Machine-learning estimates, not calculations

Q: What does ML-predicted HSE06 give for the P_O-Cu_i complex in baddeleyite-type HfO2 (remark: shallow levels aren't counted)?
A: The transition level above valence band (+4/+1) is 2.01 eV.

Q: What does estimated HSE06 give for the 1NN complex of substitutional K on the Al site with Mn occupying one Al site in w-AlN (remark: shallow levels aren't counted)?
A: The transition level above valence band (0/-1) is 1.77 eV.

Task: estimate the ML-estimated HSE06 result for As in place of one O atom paired with an O_i interstitial in θ-Al2O3 (remark: shallow levels aren't counted).
Answer: transition level above valence band (+1/0) 2.98 eV

Q: What does ML-HSE06 give for Be substituting for Zr and the W_Hf substitutional defect side by side in HfZrO4 (Pc) (an ordered alloy) (remark: shallow levels aren't counted)?
A: The location of ε(-2/-3) above the valence band edge is 4.99 eV.

Task: estimate the estimated HSE06 result for the Ag_Si-Al_Si pair in 4H-SiC (P63mc) (remark: shallow levels aren't counted).
Answer: ε(-2/-3) − E_V 2.03 eV

Q: What does ML-predicted HSE06 give for interstitial Na next to interstitial Si in α-quartz SiO2 (P3221) (remark: shallow levels aren't counted)?
A: The ε(+1/0) referenced to the valence band edge is 4.97 eV.

Task: estimate the ML-estimated HSE06 result for an extra Mn atom between lattice sites paired with Al on the Ga sublattice at nearest-neighbour distance in monoclinic Ga2O3 (remark: shallow levels aren't counted).
Answer: ε(+3/+2) referenced to the valence band edge 1.37 eV

Q: What does ML-predicted HSE06 give for Ti on the Zr site next to W at a Zr site in monoclinic ZrO2 (remark: shallow levels aren't counted)?
A: The (+3/+2) level measured from the valence band maximum is 0.1 eV.